# Values estimated by a neural network for real and hypothetical materials

Task: estimate the ML-r2SCAN+U result for CrF₁₀MgTl [Pc].
Answer: effective mass (holes) 18.4 m_e

Q: What does ML-r2SCAN+rVV10 give for Al2Ge3Se5S [P-3m1]?
A: The effective mass (holes) is 0.68 m_e.

Q: What does ML-r²SCAN give for Lu₃S₆Sc [R3]?
A: The effective mass (holes) is 0.86 m_e.

Q: What does ML-r2SCAN+rVV10 give for NH₄Sm(C₂O₄)(SO₄)·H₂O [P2₁/c]?
A: The effective mass (holes) is 14.8 m_e.

Task: estimate the ML-r2SCAN+rVV10, without spin-orbit coupling, averaged at 300 K, over all directions result for Al₂Mg₂SSe₄ [P3m1].
Answer: avg. m_h* 1.76 m_e

Task: estimate the ML-r²SCAN result for BHSe [P6₃/mmc].
Answer: effective mass (holes) 0.70 m_e

Task: estimate the ML-r²SCAN result for AlNaO₇P₂ [R-3m].
Answer: effective mass (holes) 2.57 m_e

Task: estimate the ML-r²SCAN result for Ca₂Ge [Fm-3m].
Answer: effective mass (holes) 2.23 m_e